Note: every value here is a machine-learned estimate of the named method's result; none was calculated or measured. Some random noise has been added.

For Ga (010) on FeSi-type CoSi (001) with S at a dose of 1.0e15 cm^-2 where the two meet (remark: not checked against measurements), the interfacial work of separation (both surfaces relaxed, impurity retained by the one that binds it more strongly) expected from surrogate DFT (r2SCAN) is 0.96 J m⁻².
The surrogate hybrid DFT (HSE06) prediction for the attachment energy (one extra neutral interstitial joining a neutral cluster, positive if bound) of one Cr atom in an interstitial position bound to a single SeV defect in Ge is about 2.8 eV.
This section concerns the Mo (110)/X1 oxyorthosilicate-type La$_{2}$SiO$_{5}$ ($\bar{1}$01) interface after the addition of P at a dose of 6.2e14 cm^-2 (remark: this method failed a lab check: a work of adhesion's change between two substrates), whose relaxed separation work (lower of the values for leaving the impurity on the film or on the substrate) in surrogate r²SCAN+rVV10 is about 0.74 J m⁻².
The segregation energy (minimum dopant energy over interface sites minus its energy within the semiconductor) obtained with surrogate DFT (r2SCAN) for an interface between V$_{5}$Si$_{3}$ (relaxed from COD 1539602) and Ge (100) containing Sb on a host lattice site (remark: an idealized interface) is about -1.3 eV.
If surrogate DFT (r2SCAN) is used for Pt (001) on Li-terminated γ-LiAlO2-type LiAlO$_{2}$ (101) with 4.8e14 atoms/cm² of O trapped beneath the film (remark: not checked against measurements), the resulting work of separation (relaxed, with the impurity staying on whichever surface gives the lower energy) is about 0.6 J m⁻².
Next is B-terminated aluminium diboride-type TiB$_{2}$ (0001) covered first with N at 0.89 monolayer coverage and then with Fe (110) (remark: this method has passed no lab check, and failed one on pairs that react), where surrogate r²SCAN+rVV10 puts the separation energy per unit area (after relaxation, impurity kept on the side that minimizes the energy) at 2.2 J m⁻².
Question: For Na on Si's site next to interstitial Co in diamond cubic Si (Fd-3m), what is the pair binding energy (positive means attraction) for neutral pair from neutral constituents in surrogate hybrid DFT (HSE06)? Answer: 2.8 eV.
For substitutional Sn on the Si site placed at the V$_{3}$Ge-on-SiGe (110) interface (remark: an idealized interface), surrogate DFT (r2SCAN) gives the interface segregation energy as 0.01 eV.
With surrogate DFT (r2SCAN), the segregation energy per atom (most stable interface position minus a position inside the semiconductor) for Ga on the Si sublattice at the plane of contact between La and Si (111) (remark: an idealized interface) is -1.08 eV.
We consider an overlayer of Sn (100) on rock salt-type TiN (001) with 2.2e14 Mg atoms per square centimetre at the buried interface (remark: not checked against measurements), for which the surrogate DFT (r2SCAN) separation energy per unit area (after relaxation, impurity kept on the side that minimizes the energy) is about 0.5 J m⁻².
Checked the surrogate r²SCAN+rVV10 relaxed film-substrate work of separation for rutile-type RuO$_{2}$ (101) covered first with a sheet density of 3.1e14 Cl atoms per cm² and then with Ag (111) (remark: this method has passed no lab check, and failed one on pairs that react) and got 0.7 J m⁻².
For reference, the surrogate hybrid DFT (HSE06) vacancy-dopant cluster binding energy (amount by which the neutral cluster lies below all its isolated neutral parts) for a monovacancy with two Se and one N substituted in its first shell in diamond-cubic Ge (Fd-3m) is 6.1 eV.
The table lists the surrogate hybrid DFT (HSE06) binding energy (positive if they attract) (between neutral defects) for a Mn–Mo defect pair (Mn(i)–Mo(i)) in α-tin monoxide as about 0.6 eV.
With exchange and correlation described by surrogate hybrid DFT (HSE06), the binding energy (neutral pair from neutral constituents, positive if bound) for a defect pair of a Te-on-O substitution and Pd in an interstitial position in cuprite (Cu2O) is 1.3 eV.
Surrogate r²SCAN+rVV10 predicts the work of separation for the Ni (111)-on-Ta-terminated TaN (0001) (tungsten carbide type) interface carrying C at 12.0 atoms per nm² (remark: this method has passed no lab check, and failed one on pairs that react) to be about 5.0 J m⁻².
Modelling the Mo (110)/Mo-terminated CuAl2-type Mo$_{2}$B (001) junction incorporating Mg at a dose of 1.1e15 cm^-2 (remark: not checked against measurements) with surrogate DFT (r2SCAN), one finds that the relaxed work of separation is 2.8 J m⁻².
Checked the surrogate hybrid DFT (HSE06) binding energy (positive if they attract) (between neutral defects) for a complex of a vanadium dopant on a silicon site and a vacant germanium site in zinc-blende SiGe (alloy with ordered site occupancy) and got 2.6 eV.
[surrogate hybrid DFT (HSE06)] The binding energy (positive if they attract) (between neutral defects) for the Al-Ti pair (Al_Ge–Tiᵢ) in germanium is 1.3 eV.
